Estimated by a model fitted to DFT

film of Pm-3m HfRu(110) on Pmn21 Ag3PS4(100) | ML-predicted r2SCAN+rVV10 (remark: this method failed a lab check: work of separation) | work per unit area to separate the interface into two free surfaces: 2.2 J/m2
film of R-3m CuCrO2(1-102) on F-43m CdTe(100) | ML-predicted r2SCAN+rVV10 | work per unit area to separate the interface into two free surfaces: 0.5 J/m2
P4/nmm InBi(102) on P63/mmc Hf(0001) | ML-predicted r2SCAN+rVV10 | work per unit area to separate the interface into two free surfaces: 2.1 J/m2
I4/mmm TiAl3(112) on Fd-3m LiGa(111) | ML-predicted r2SCAN+rVV10 | work per unit area to separate the interface into two free surfaces: 1.3 J/m2
Pbam Y4C5(100) on Fm-3m ZrO2(111) | ML-predicted r2SCAN+rVV10 (remark: this method failed a lab check: work of separation) | work per unit area to separate the interface into two free surfaces: 1.5 J/m2
film of P-3m1 ZrTe2(0001) on I4/mcm Fe2B(101) | ML-predicted r2SCAN+rVV10 | work per unit area to separate the interface into two free surfaces: 0.9 J/m2
film of R-3m As(0001) on Pnma Cr3C2(001) | ML-predicted r2SCAN+rVV10 | work per unit area to separate the interface into two free surfaces: 2.2 J/m2
film of C2/m CuAl(10-1) on P-6m2 LiPd(0001) | ML-predicted r2SCAN+rVV10 | work per unit area to separate the interface into two free surfaces: 3.2 J/m2
film of P63/mmc Zn(10-10) on F-43m BeS(110) | ML-predicted r2SCAN+rVV10 (remark: this method failed a lab check: work of separation) | work per unit area to separate the interface into two free surfaces: 0.4 J/m2
film of Fm-3m SrF2(111) on Fm-3m Li2Te(111) | ML-predicted r2SCAN+rVV10 | work per unit area to separate the interface into two free surfaces: 0.4 J/m2
P4/mbm Nb3Si2(110) on Cmcm ZrGe2(021) | ML-predicted r2SCAN+rVV10 | work per unit area to separate the interface into two free surfaces: 3.4 J/m2
film of Fm-3m Co(100) on Pm-3m SrTiO3(100) | ML-predicted r2SCAN+rVV10 (remark: this method failed a lab check: work of separation) | work per unit area to separate the interface into two free surfaces: 2 J/m2
film of Pm-3n V3Si(100) on Immm Nb3B4(001) | ML-predicted r2SCAN+rVV10 | work per unit area to separate the interface into two free surfaces: 5.2 J/m2
film of P63/mmc Co(0001) on P4/nmm LaOBr(001) | ML-predicted r2SCAN+rVV10 (remark: this method failed a lab check: work of separation) | work per unit area to separate the interface into two free surfaces: 0.4 J/m2
film of P-3m1 Ta2C(01-11) on P63/mmc Nb2AlC(0001) | ML-predicted r2SCAN+rVV10 | work per unit area to separate the interface into two free surfaces: 5.1 J/m2
film of Pm-3m LaCd(100) on F-43m SiC(100) | ML-predicted r2SCAN+rVV10 (remark: this method failed a lab check: work of separation) | work per unit area to separate the interface into two free surfaces: 4.3 J/m2